Machine-learning estimates, not calculations

[surrogate r2SCAN+rVV10] I4/mmm MoSi2(101) on Fm-3m Co2FeAl(100): separation work = 4.45 J m-2
[surrogate r2SCAN+rVV10] CoAl(110) on BaSO4(100) (baryte structure) (remark: this method failed a lab check: a work of adhesion's change between two substrates): ideal work of separation (W_sep) = 0.5 J m-2
[surrogate r2SCAN+rVV10] cubic Nb3Ge(111) on fcc Co(110): separation work = 4.44 J m-2
[surrogate r2SCAN+rVV10] wurtz-stannite Cu2HgSiS4(010) on trigonal Pr2O2Se(01-11): separation work = 0.58 J m-2
[surrogate r2SCAN+rVV10] tetragonal CdZnTe2(001) [zincblende (100)] on rhombohedral B6P(10-11): separation work = 1.1 J m-2
[surrogate r2SCAN+rVV10] Sr(001) bonded to C-terminated antiperovskite-structured Ti3AlC(001) (remark: this method has passed no lab check, and failed one on pairs that react): ideal work of separation (W_sep) = 1.44 J m-2
[surrogate r2SCAN+rVV10] TaN(10-10) [P-6m2] on FeB-type ZrGe(001): separation work = 1.58 J m-2
[surrogate r2SCAN+rVV10] hexagonal Cd(0001) on trigonal Ge2As2Te5(0001) (remark: this method failed a lab check: work of separation): separation work = 0.51 J m-2
[surrogate r2SCAN+rVV10] cubic LaH2(111) on hexagonal CaAgP(0001) (remark: this method failed a lab check: work of separation): separation work = 0.76 J m-2
[surrogate r2SCAN+rVV10] P-6m2 ZrTe(10-11) on P4/mmm CoPt(101): separation work = 3.12 J m-2
[surrogate r2SCAN+rVV10] P63/mcm Hf5Al3N(10-10) on P63/mmc Zr3Al3C5(0001): separation work = 2.58 J m-2
[surrogate r2SCAN+rVV10] β-W(111) on cubic Cs2TeCl6(111) (remark: this method failed a lab check: work of separation): separation work = 1.79 J m-2